Estimates for ideal, clean interfaces

compound	method	remark	work of separation [J/m²]
Pb(111) on top of Hf-terminated orthorhombic perovskite-structured SrHfO₃(010)	ML-estimated r2SCAN+rVV10	this method failed a lab check: a work of adhesion's change between two substrates	0.62
rhombohedral NiS(112̄0) on top of orthorhombic Ba₂ZnSb₂(011)	ML-estimated r2SCAN+rVV10	this method failed a lab check: work of separation	1.19
ferroelectric orthorhombic HfO₂(210) on top of polar orthorhombic ZrO₂(210)	ML-estimated r2SCAN+rVV10	-	2.26
face-centered cubic Th(110) on top of orthorhombic perovskite BaPbO₃(121)	ML-estimated r2SCAN+rVV10	this method failed a lab check: work of separation	5.95
tetragonal Ba₂Nb₅O₉(001) on top of trigonal Li₂CeP₂(0001)	ML-estimated r2SCAN+rVV10	this method failed a lab check: work of separation	1.05
P4/nmm TaMoN(001) on P63/mmc V2AlC(10-10)	ML-estimated r2SCAN+rVV10	-	1.37
Pm-3m SrMg(100) on P63/mmc YSF(0001)	ML-estimated r2SCAN+rVV10	this method failed a lab check: work of separation	1.25
tetragonal ZnSiAs₂(110) on top of cubic GaAs(100)	ML-estimated r2SCAN+rVV10	-	1.2
inverse perovskite Ti₃AlN(100) on top of cubic LaZn(110)	ML-estimated r2SCAN+rVV10	-	2.15
CsCl-type PrMg(111) on top of tetragonal TaO₂(100)	ML-estimated r2SCAN+rVV10	-	2.66
cubic LaMg₂(111) on top of trigonal Ti₂O(011̄1)	ML-estimated r2SCAN+rVV10	-	2.16
orthorhombic HfSi₂(021) on top of orthorhombic MoO₃(100)	ML-estimated r2SCAN+rVV10	this method failed a lab check: work of separation	1.87
face-centered cubic Al(110) on top of orthorhombic SrCaSi(100)	ML-estimated r2SCAN+rVV10	this method failed a lab check: work of separation	1.33
RuAl(110) on top of B-type pentoxide-structured Nb₂O₅(100)	ML-estimated r2SCAN+rVV10	this method failed a lab check: a work of adhesion's change between two substrates	1.49
Au(001) on top of zircon-structured ScPO₄(100)	ML-estimated r2SCAN+rVV10	this method failed a lab check: a work of adhesion's change between two substrates	0.53
CsCl-type ErMg(100) on top of cubic MgAu(110)	ML-estimated r2SCAN+rVV10	-	2.2
trigonal TiTe₂(0001) on top of Td-TaIrTe₄(001)	ML-estimated r2SCAN+rVV10	-	0.3
orthorhombic CoB(001) on top of trigonal SrMg₂As₂(101̄1)	ML-estimated r2SCAN+rVV10	this method failed a lab check: work of separation	1.58
V(110) on top of TiO₂(001) (brookite type)	ML-estimated r2SCAN+rVV10	this method failed a lab check: a work of adhesion's change between two substrates	2.86
rhombohedral double perovskite Ba₂BiSbO₆(011̄2) on top of orthorhombic Sr₃As₄(110)	ML-estimated r2SCAN+rVV10	-	1.09
D8m W₅Si₃(100) on top of rhombohedral RbNdO₂(0001)	ML-estimated r2SCAN+rVV10	this method failed a lab check: work of separation	0.51
P4/mmm CoPt(001) on I-42d MgSiAs2(101)	ML-estimated r2SCAN+rVV10	this method failed a lab check: work of separation	3.13
tetragonal Nb₅Se₄(110) on top of tetragonal NbRu(101)	ML-estimated r2SCAN+rVV10	-	2.33
orthorhombic CaAg(010) on top of trigonal SiO₂(101̄0)	ML-estimated r2SCAN+rVV10	this method failed a lab check: work of separation	2.83